Estimates for ideal, clean interfaces

formula	theory	remark	result
β-Mg2Si (111) on cubic Si (100)	ML-estimated r²SCAN+rVV10	-	work of separation (WoS) 1.3 J/m^2
C2/m Ni3Sn4(001) on Im-3m Ta(100)	ML-estimated r²SCAN+rVV10	-	work of separation (WoS) 3.48 J/m^2
TaN (11-20) [P-6m2] on tetragonal Ta5Ge3 (101)	ML-estimated r²SCAN+rVV10	-	work of separation (WoS) 4.56 J/m^2
NaCl-type ErAs (100) on tetragonal BaZrN2 (001)	ML-estimated r²SCAN+rVV10	this method failed a lab check: work of separation	work of separation (WoS) 1.2 J/m^2
Ir (111)/LaPO4 (010)	ML-estimated r²SCAN+rVV10	this method failed a lab check: a work of adhesion's change between two substrates	interfacial cleavage energy 0.72 J/m^2
fcc Pd (111) on hexagonal PdTe (0001)	ML-estimated r²SCAN+rVV10	-	work of separation (WoS) 2.47 J/m^2
cubic ZrRu (110) on hexagonal PbI2 (0001)	ML-estimated r²SCAN+rVV10	this method failed a lab check: work of separation	work of separation (WoS) 1.24 J/m^2
trigonal Ta2C (01-11) on monoclinic AlNbO4 (20-1)	ML-estimated r²SCAN+rVV10	this method failed a lab check: work of separation	work of separation (WoS) 1.11 J/m^2
I4/mmm TiAl3(001) on C2/m As2Te3(001)	ML-estimated r²SCAN+rVV10	this method failed a lab check: work of separation	work of separation (WoS) 2.19 J/m^2
rutile RuO2 (110) on trigonal TiSe2 (0001)	ML-estimated r²SCAN+rVV10	-	work of separation (WoS) 0.41 J/m^2
hexagonal Co (0001) on α2-Ti3Al (0001)	ML-estimated r²SCAN+rVV10	-	work of separation (WoS) 4.78 J/m^2
P63/mmc Re(0001) on R-3m RbLaO2(10-14)	ML-estimated r²SCAN+rVV10	this method failed a lab check: work of separation	work of separation (WoS) 0.87 J/m^2
trigonal TiSe2 (0001) on orthorhombic Co2Si (001)	ML-estimated r²SCAN+rVV10	-	work of separation (WoS) 1.25 J/m^2
rocksaline MgMoN2 (10-12) on rock-salt NiO (100)	ML-estimated r²SCAN+rVV10	-	work of separation (WoS) 1.34 J/m^2
cubic TbHg (100) on tetragonal Cr5B3 (001)	ML-estimated r²SCAN+rVV10	-	work of separation (WoS) 4.01 J/m^2
monoclinic Nb2O5 (100) on tetragonal Ca3BN3 (110)	ML-estimated r²SCAN+rVV10	-	work of separation (WoS) 1.57 J/m^2